Estimates, from a fitted model

# ML-estimated ε_∞; ML-estimated thermal conductivity k [W/(m K)]; ML-estimated hardness [gigapascals]; ML-estimated formation energy [eV/atom]
K0.8Cs0.2ZnF3 2.2 3.49 2.21 -2.87
Co1.9Fe0.1O3 9 11.3 13.7 -1.28
CsI2F11 2.4 0.61 1.19 -1.74
NaLa4PdBrO9 4.4 1.54 6.5 -2.76
SnNCl 4.6 8.1 3.87 -0.50
Cu0.7Cd0.3WO4 4.9 2.43 6.3 -1.80
Lu2CsMnCl9 3.0 0.89 1.03 -2.30
CoTe3 24 4.66 3.15 -0.20
NBr3 4.7 1.33 0.56 0.20
RbMnAs0.99P0.01 7.5 3.51 2.10 -0.55
TbFeTe3 (Pnma, no. 62) 15 0.97 2.13 -0.86
Sr3Na4Ge2N6 4.5 3.36 4.96 -0.59
FeTe0.8S0.2 12 2.23 1.99 -0.23
TbFe0.75Co0.25O3 5.1 3.33 9.3 -2.81
Cs2In2As2Se7 5.5 0.59 0.95 -0.70
K12Ga3Tl3Te14Cd2 5.5 0.427 0.99 -0.86
CeZnS3 6.7 1.56 2.97 -1.70
Ca2Mg2Fe12O22 5.3 5.4 8.8 -2.04
Eu5Be6ZnSb8 13 2.64 3.88 -0.62
NaTa3FeF18 2.2 1.10 2.66 -3.24
FeCoGeO4 (Pnma, no. 62) 3.9 2.99 6.6 -1.67
Br6Ca2Cd 3.3 1.05 0.52 -1.94
GeP2S6 5.2 2.84 1.37 -0.33
SnTe0.96S0.04 43 2.42 0.56 -0.31